Estimates for ideal, clean interfaces

With ML-estimated r2SCAN+rVV10, we obtain for Ti (0001) on top of HfO₂ (210) (polar orthorhombic hafnia type) (remark: this method failed a lab check: a work of adhesion's change between two substrates) an ideal work of separation (W_sep) of 2.51 J/m^2.
With ML-estimated r2SCAN+rVV10, we obtain for the cubic TaN (100)/tetragonal Nb₄N₅ (001) interface a separation work of 3.84 J/m^2.
With ML-estimated r2SCAN+rVV10, we obtain for Al₃Sc (111) on top of Ti-terminated tetragonal perovskite-structured PbTiO₃ (100) (remark: this method failed a lab check: a work of adhesion's change between two substrates) an ideal work of separation (W_sep) of 1.51 J/m^2.
Calculations on the tetragonal TaNi₂ (001)/hexagonal Mg (0001) interface with ML-estimated r2SCAN+rVV10 yield a separation work of 3.11 J/m^2.
Calculations on the rhombohedral LaAlO₃ (01-12)/rhombohedral BaSnF₆ (10-10) interface with ML-estimated r2SCAN+rVV10 yield a separation work of 0.86 J/m^2.
Calculations on Ni (001) on top of C40-structured TaSi₂ (0001) with ML-estimated r2SCAN+rVV10 (remark: this method has passed no lab check, and failed one on pairs that react) yield an ideal work of separation (W_sep) of 5.15 J/m^2.
With ML-estimated r2SCAN+rVV10, we obtain for the tetragonal Pb₂ZrTiO₆ (110) [perovskite (100)]/tetragonal BaCu₂O₂ (001) interface a separation work of 2.4 J/m^2.
Calculations on the tetragonal Ni₃P (110)/cubic InAs (100) interface with ML-estimated r2SCAN+rVV10 (remark: this method failed a lab check: work of separation) yield a separation work of 1.51 J/m^2.
With ML-estimated r2SCAN+rVV10, we obtain for the tetragonal NbP (101)/cubic Cu (100) interface a separation work of 3.07 J/m^2.
Calculations on R-3m Ba3As2O8(0001) on P-3m1 CaMg2As2(0001) with ML-estimated r2SCAN+rVV10 yield a separation work of 0.6 J/m^2.
Calculations on the rhombohedral PdCoO₂ (01-12)/rhombohedral CdCl₂ (0001) interface with ML-estimated r2SCAN+rVV10 (remark: this method failed a lab check: work of separation) yield a separation work of 0.32 J/m^2.
With ML-estimated r2SCAN+rVV10, we obtain for Au (111) on top of spinel-structured ZnAl₂O₄ (001) (remark: this method failed a lab check: a work of adhesion's change between two substrates) an ideal work of separation (W_sep) of 0.78 J/m^2.
With ML-estimated r2SCAN+rVV10, we obtain for the orthorhombic NiB (010)/tetragonal TiGa₃ (001) interface a separation work of 3.09 J/m^2.
Calculations on the cubic Ag (100)/orthorhombic AlO₂H (100) interface with ML-estimated r2SCAN+rVV10 (remark: this method failed a lab check: work of separation) yield a separation work of 0.43 J/m^2.
With ML-estimated r2SCAN+rVV10, we obtain for the trigonal GeO₂ (10-10)/rhombohedral RbLuO₂ (0001) interface a separation work of 0.99 J/m^2.
Calculations on P2/c InTaO4(010) on Pca21 ZrO2(110) with ML-estimated r2SCAN+rVV10 yield a separation work of 1.88 J/m^2.